{"formula": "LiBa4Ge2ON5", "sg": "P-1", "xc": "ML-r2SCAN", "m_e* [mₑ]": 0.7}
{"formula": "Sr4HgSn2", "sg": "R-3m", "xc": "ML-r2SCAN", "m_e* [mₑ]": 0.5}
{"formula": "LiIn3Sb2Te2", "sg": "P-4m2", "xc": "ML-r2SCAN+rVV10", "m_e* [mₑ]": 0.07}
{"formula": "Si11H9F2N3O", "sg": "#2", "xc": "ML-r2SCAN+rVV10", "m_e* [mₑ]": 1.7}
{"formula": "Ca2ScF7", "sg": "#14", "xc": "ML-r2SCAN", "m_e* [mₑ]": 21}
{"formula": "C4H14Al2O10Sn2V2", "sg": "#2", "xc": "ML-r2SCAN+U+rVV10", "m_e* [mₑ]": 14}
{"formula": "KGeO(AsO4)", "sg": "#64", "xc": "ML-r2SCAN", "m_e* [mₑ]": 0.4}
{"formula": "Sr5SiP2O4", "sg": "#70", "xc": "ML-r2SCAN+rVV10", "m_e* [mₑ]": 0.5}
{"formula": "ZnAlAsS", "sg": "Pca21", "xc": "ML-r2SCAN", "m_e* [mₑ]": 0.25}
{"formula": "RbAg3HfSe4", "sg": "#215", "xc": "ML-r2SCAN+rVV10", "m_e* [mₑ]": 0.3}
{"formula": "BePdW2O8", "sg": "#84", "xc": "ML-r2SCAN", "m_e* [mₑ]": 7}
{"formula": "Na2Tl3CoSnBr9", "sg": "F-43m", "xc": "ML-r2SCAN+rVV10", "m_e* [mₑ]": 8}
{"formula": "C14H16Cl2PtSe2", "sg": "#2", "xc": "ML-r2SCAN+rVV10", "m_e* [mₑ]": 4}
{"formula": "LiScTe2", "sg": "#166", "xc": "ML-r2SCAN+rVV10", "m_e* [mₑ]": 0.6}
{"formula": "La2(SeO4)3", "sg": "#8", "xc": "ML-r2SCAN", "m_e* [mₑ]": 1.1}
{"formula": "Mn3TeCl10", "sg": "#34", "xc": "ML-r2SCAN+rVV10", "m_e* [mₑ]": 4}
{"formula": "BaCsAuSnS4", "sg": "#5", "xc": "ML-r2SCAN+rVV10", "m_e* [mₑ]": 0.6}
{"formula": "LiAgO", "sg": "#139", "xc": "ML-r2SCAN", "m_e* [mₑ]": 0.6}
{"formula": "C7H7ClO4", "sg": "#2", "xc": "ML-r2SCAN+rVV10", "m_e* [mₑ]": 6}
{"formula": "Ta2NbIn2Te3IrO18", "sg": "C2/c", "xc": "ML-r2SCAN+U", "m_e* [mₑ]": 1.1}
{"formula": "SbAsSeS2", "sg": "#14", "case": "carriers: electrons", "xc": "ML-HSE06 with spin-orbit coupling where it matters, over all directions", "m_e* [mₑ]": 0.6}
{"formula": "LiCoAsO4", "sg": "#148", "xc": "ML-r2SCAN+U", "m_e* [mₑ]": 0.5}
{"formula": "La5SrRe3O16", "sg": "#2", "xc": "ML-r2SCAN", "m_e* [mₑ]": 10}
{"formula": "GaAsS4", "sg": "Pnma", "xc": "ML-r2SCAN+rVV10", "m_e* [mₑ]": 1.0}